Estimates for ideal, clean interfaces

Formula; Theory; Remark; Work of separation [J/m²]
P63/mmc TaS2(0001) on I4/mmm Gd2BiO2(101); estimated r2SCAN+rVV10; -; 1.53
Cmcm CsCuO (100) on top of I-42m Zr3GeO8 (001); estimated r2SCAN+rVV10; -; 0.95
La (111)/WSi2 (110) interface; estimated r2SCAN+rVV10; this method has passed no lab check, and failed one on pairs that react; 2.85
Pmmn Ag3Sn(001) on I41/a ZrGeO4(112); estimated r2SCAN+rVV10; this method failed a lab check: work of separation; 0.95
P63/mmc Ru(0001) on P63/mmc Mo2GaC(0001); estimated r2SCAN+rVV10; -; 5.75
Cmcm Hf3AlN (021) on top of I4/mmm TiGa3 (112); estimated r2SCAN+rVV10; -; 3.19
Fm-3m TiN (100) on top of Im-3m Nb (100); estimated r2SCAN+rVV10; -; 2.81
Cmcm TaB (010) on top of P6/mmm LaCu2 (0001); estimated r2SCAN+rVV10; -; 4.12
Fm-3m LaBi (100) on top of F-43m ZnSe (110); estimated r2SCAN+rVV10; this method failed a lab check: work of separation; 0.47
Fd-3m ZrMo2 (100) on top of Pm-3m CsPbCl3 (110); estimated r2SCAN+rVV10; this method failed a lab check: work of separation; 1.45
Fm-3m Pt(111) on P6/mmm ZrB2(11-20); estimated r2SCAN+rVV10; -; 5.25
P4/mmm FePd(001) on Fm-3m Ir(111); estimated r2SCAN+rVV10; -; 5.54
R-3m Bi (01-12) on top of Fm-3m Li2Te (110); estimated r2SCAN+rVV10; this method failed a lab check: work of separation; 0.3
Fm-3m Cu (100) on top of Pm-3m TiRu (110); estimated r2SCAN+rVV10; -; 4.17
Pm-3m HfIr3(111) on P4/mmm TiAl(101); estimated r2SCAN+rVV10; -; 5.5
Im-3m Fe(100) on I222 Ag2BaSnSe4(010); estimated r2SCAN+rVV10; this method failed a lab check: work of separation; 1.86